# ML estimates for materials that may not exist (not calculations)

Calculations on Hg0.625Cd0.375S/Hg0.4375Cd0.4375Mg0.125S0.6875Se0.125Te0.1875 on InP(001) with ML-HSE06+SOC (remark: this method failed a lab check) yield an electron barrier from the first layer into the second of 0.32 eV. Calculations on a Th3N4(01-15)/LaOF(101) junction with ML-r2SCAN+rVV10 with HSE06 band edges yield a valence offset (film less substrate) of 2.73 eV. With ML-r2SCAN, we obtain for amorphous Mg58N28Ta7W7 (remark: a learned potential made the glass) a density of 4.22 g/cm³. With ML-r2SCAN with HSE06 band edges, we obtain for ScPd on top of CdSe(0001) (remark: this method failed a lab check) an electron barrier of -0.48 eV. With ML-r2SCAN+rVV10 with HSE06 band edges, we obtain for NiAl(110) on a ZrSiO4(101) substrate an electron barrier of 2.48 eV. With ML-r2SCAN+rVV10, we obtain for the Sb2AsS2(20-1)/Ta2O5(110) interface, lattice match 2 (remark: this method failed a lab check) a work of separation of 0.60 J/m². With ML-r2SCAN, we obtain for TaGe2 on top of InAlP2(001) an interface energy of 1.07 J/m². Calculations on Co2Se5Y2 [Imm2, #44] with ML-r2SCAN+rVV10 yield a shear modulus of 23.5 GPa. Calculations on As2Sn4Te7 [R-3m, #166] with ML-GW (G₀W₀@HSE06) yield an estimated band gap of 0.30 eV. With ML-r2SCAN+rVV10, we obtain for GeLi2P2Sn [Pmn21, #31] a formation energy of -0.40 eV/atom. With ML-r2SCAN, we obtain for MoS4Ta2 [C2/m, #12] a formation energy of -1.04 eV/atom. With ML-r2SCAN, we obtain for a Ni2O5Te(010) slab [Cmcm, #63] a surface energy of 0.80 J/m2. Calculations on Al2B28Zr [P1, #1] with ML-r2SCAN yield a formation energy of -0.10 eV/atom. Calculations on a Na2PrSbSe4(101) slab [P21/m, #11] with ML-r2SCAN+rVV10 (remark: 4f levels left out) yield an ionization energy of 4.59 eV. With ML-r2SCAN+rVV10, we obtain for Cs2CN2 [Immm] a hole mass of 1.92 m_e. With ML-r2SCAN, we obtain for Ga18InLa35Rh5Ru7 [P3m1, #156] a plasma frequency of 1.39 eV. With ML-HSE06, we obtain for samarium nitride [P63mc, #186] (remark: 4f levels left out) an estimated band gap of 2.09 eV. Calculations on MoOF3 [Cm] with ML-r2SCAN+U+rVV10 yield a bulk modulus of 45.5 GPa. With ML-r2SCAN, we obtain for a CrPd3(111) slab [I4/mmm, #139] a surface energy of 1.84 J/m2. With ML-r2SCAN+rVV10, we obtain for Cs2CdGeS4 [Pca21] (at 300 K) an isotopically pure lattice thermal conductivity of 0.51 W/(m K). Calculations on As3Os3SeTe2 [P21/c, #14] with ML-r2SCAN+rVV10 yield a formation energy of -0.23 eV/atom. With ML-r2SCAN, we obtain for crystalline Mo3Ti/amorphous ZrO2, with 4.5 O/nm² at the interface (remark: a learned potential made the glass) a unrelaxed work of separation of 3.19 J/m². Calculations on a neutral missing O atom in C3H8ON2 [P21212, #18] (in the oxygen-rich limit) with ML-r2SCAN yield a formation energy of 3.61 eV. With ML-r2SCAN, we obtain for amorphous P0.31Te0.25Se0.23Si0.21 (remark: a learned potential made the glass) a static dielectric constant of 11.2. Calculations on F on S's site in Ca3Mg10Ni5S18 [C2/m] with ML-r2SCAN+rVV10 with HSE06 band edges (remark: further charges may be stable) yield a transition level above valence band (+1/0) of 1.70 eV. With ML-r2SCAN+rVV10, we obtain for Rh(001) on Al-ended Ti2AlN(0001) (211 MAX structure) (remark: this method failed a lab check) a work of separation of 5.47 J/m². Calculations on Ni13Pd2Ta5 [Pmmn, #59] with ML-r2SCAN yield a shear modulus of 96 GPa. Calculations on amorphous silicon boron titanium oxynitride (Si0.89B0.08Ti0.03O0.484N0.984) with ML-r2SCAN with HSE06's shift (remark: a learned potential made the glass; this method failed a lab check) yield an estimated Tauc gap of 3.76 eV. Calculations on Sc3V2Mn3 [Immm] with ML-r2SCAN yield a shear modulus of 40.7 GPa. With ML-HSE06+SOC, we obtain for the interface of GaAs0.5625Sb0.4375 with AlAs0.125Sb0.875, strained to GaSb (001) (remark: this method failed a lab check) an electron barrier from the first layer into the second of 0.92 eV. With ML-r2SCAN, we obtain for Ag5SbY6 [Immm, #71] a plasma energy in r2SCAN of 2.87 eV. Calculations on F on Se's site in BaAg2SnSeS3 [P1] (in the growth that favours it most) with ML-r2SCAN+rVV10 with HSE06 band edges (remark: further charges may be stable) yield a formation energy with Fermi level in mid gap of 1.49 eV.